Surrogate-model predictions

The Be-vacancy pair (Be(Hf)–v(Hf)) in ferroelectric orthorhombic hafnia was studied in estimated HSE06 (remark: shallow levels aren't counted), where its transition level ε(-4/-6) measured from the VBM equals 2.51 eV.

Within estimated HSE06, Sn on Mg's site next to interstitial H in MgO [Fm-3m] is found to have an E_bind for neutral defects (> 0 is attractive) of 1.83 eV.

Within ML-r2SCAN, Pt(i) diffusion in rhombohedral lithium tantalate [R3c, No. 161] (charge state +2) is found to have a migration barrier of 2.14 eV.

Diffusion of the Al(Zn)-v(Zn) complex in zincblende zinc sulphide [F-43m, No. 216] (charge state -1) was studied in ML-estimated HSE06, where its migration barrier equals 1.64 eV.

Within ML-HSE06, the Sb-Cr pair (Sb(Si)–Cr(i)) in silicon is found to have an E_bind for EF at midgap (> 0 is attractive) of -0.36 eV.

Lu(i) diffusion in monoclinic zirconium dioxide [P2_1/c, No. 14] (charge state +3) was studied in ML-predicted HSE06, where its migration barrier equals 2.24 eV.

Within estimated HSE06, As(i) diffusion in θ-aluminum oxide [C2/m, No. 12] (charge state +1) is found to have a migration barrier of 0.48 eV.

The As-Pd pair (As(Si)–Pd(Si)) in 4H-silicon carbide was studied in surrogate HSE06 (remark: shallow levels aren't counted), where its transition level ε(+1/0) measured from the VBM equals 0.74 eV.

Zn on Y's site next to interstitial Cu in cubic Y2O3 [Ia-3] was studied in ML-predicted HSE06, where its E_bind for EF at the CBM (> 0 is attractive) equals 0.33 eV.

Within estimated HSE06, the Ga-Li pair (Ga(i)–Li(i)) in monoclinic gallium(III) oxide (remark: shallow levels aren't counted) is found to have a transition level ε(+2/0) measured from the VBM of 4.13 eV.

The Be-Sc pair (Be(Si)–Sc(Si)) in α-quartz silica was studied in ML-predicted HSE06 (remark: shallow levels aren't counted), where its transition level ε(-1/-2) measured from the VBM equals 3.44 eV.

The Mg-vacancy pair (Mg(Zr)–v(O)) in HZO [Pc, No. 7] (chemically ordered alloy) was studied in ML-estimated HSE06, where its E_bind for Fermi level at the host's own trapped hole's level (> 0 is attractive) equals 0.93 eV.